Values estimated by a neural network for known or invented materials (not calculations).

With ML-r2SCAN, we obtain for Al$_8$Au$_4$YSi (I4/mmm) a lowest plasmon energy ħω_pl of 16 eV.
Calculations on Sn$_{18}$Zr$_2$LaBa$_3$ (Pbam) with ML-r2SCAN yield a lowest plasmon energy ħω_pl of 13 eV.
With ML-r2SCAN, we obtain for Al$_2$YbSi$_2$ (I4/mmm) a lowest plasmon energy ħω_pl of 15 eV.
Calculations on Na$_3$Te (R$\bar{3}$m) with ML-r²SCAN+rVV10 yield a lowest plasmon energy ħω_pl of 3 eV.
Calculations on SrMg2In (Cmcm) with ML-r²SCAN+rVV10 yield a lowest plasmon energy ħω_pl of 10 eV.
Calculations on Ca3Pt2Mg (Cmmm) with ML-r2SCAN yield a lowest plasmon energy ħω_pl of 10 eV.
Calculations on Al$_6$Sc$_2$Y (P6/mmm) with ML-r2SCAN yield a lowest plasmon energy ħω_pl of 15 eV.
Calculations on GaNi$_8$B$_2$ (C2/m) with ML-r2SCAN yield a lowest plasmon energy ħω_pl of 18 eV.
Calculations on ordered Ba$_{0.25}$Ca$_{0.75}$ (R$\bar{3}$m) with ML-r2SCAN yield a lowest plasmon energy ħω_pl of 6 eV.
Calculations on Mn$_2$VHf (Fm$\bar{3}$m) with ML-r2SCAN yield a lowest plasmon energy ħω_pl of 15 eV.
Calculations on PtAg$_3$Cu$_6$Zn$_2$Ti (Imma) with ML-r2SCAN yield a lowest plasmon energy ħω_pl of 11 eV.
With ML-r2SCAN, we obtain for AgPdDy (P1) a lowest plasmon energy ħω_pl of 11 eV.
With ML-r2SCAN, we obtain for MnIr4 (I4/m) a lowest plasmon energy ħω_pl of 19 eV.
Calculations on Rh$_4$PtFeAl$_2$Mg$_2$Sr (P4/mmm) with ML-r2SCAN yield a lowest plasmon energy ħω_pl of 15 eV.
With ML-r2SCAN, we obtain for Ga$_8$Mn$_4$Y (I4/mmm) a lowest plasmon energy ħω_pl of 15 eV.
Calculations on Pt$_3$RhSb$_4$ (P$\bar{3}$m1) with ML-r2SCAN yield a lowest plasmon energy ħω_pl of 17 eV.
Calculations on AgIrCa$_6$Ba$_2$ (Fm$\bar{3}$m) with ML-r2SCAN yield a lowest plasmon energy ħω_pl of 6 eV.
Calculations on Sb$_4$As$_3$Se (Pm) with ML-r²SCAN+rVV10 yield a lowest plasmon energy ħω_pl of 17 eV.
With ML-r2SCAN, we obtain for Au$_3$Ni$_3$Cu$_2$Ga$_9$ (P222$_1$) a lowest plasmon energy ħω_pl of 14 eV.
Calculations on Sr$_2$NpSe$_3$ (P4$_2$/mcm) with ML-r²SCAN+rVV10 yield a lowest plasmon energy ħω_pl of 9 eV.
With ML-r2SCAN, we obtain for ordered ScGa$_{0.5}$Al$_{1.5}$ (R$\bar{3}$m) a lowest plasmon energy ħω_pl of 15 eV.
Calculations on Hf5Al3 (P63/mcm) with ML-r2SCAN yield a lowest plasmon energy ħω_pl of 17 eV.
Calculations on InZn$_2$Ir$_4$Ti (P4/mmm) with ML-r2SCAN yield a lowest plasmon energy ħω_pl of 17 eV.
With ML-r2SCAN, we obtain for Mo$_5$Al$_{10}$NbSr$_2$ (P31c) a lowest plasmon energy ħω_pl of 16 eV.
Calculations on Tb$_3$Si$_6$Ni$_9$B (P$\bar{3}$) with ML-r2SCAN yield a lowest plasmon energy ħω_pl of 18 eV.
Calculations on CoNi$_3$S$_8$ (C2/m) with ML-r²SCAN+rVV10 yield a lowest plasmon energy ħω_pl of 22 eV.
Calculations on ordered ScIrGa$_{1.5}$Al$_{0.5}$ (Cm) with ML-r2SCAN yield a lowest plasmon energy ħω_pl of 16 eV.
Calculations on Au$_4$MgSc$_2$Y (R$\bar{3}$m) with ML-r2SCAN yield a lowest plasmon energy ħω_pl of 12 eV.
With ML-r²SCAN+rVV10, we obtain for Sn$_2$AsTe$_3$ (Immm) a lowest plasmon energy ħω_pl of 10 eV.
With ML-r2SCAN, we obtain for Zn$_4$TaN$_4$ (I4/m) a lowest plasmon energy ħω_pl of 5 eV.
Calculations on SnCu$_2$TbSb (P4/nmm) with ML-r2SCAN yield a lowest plasmon energy ħω_pl of 15 eV.
Calculations on Zn$_4$MgIn (P6/mmm) with ML-r2SCAN yield a lowest plasmon energy ħω_pl of 12 eV.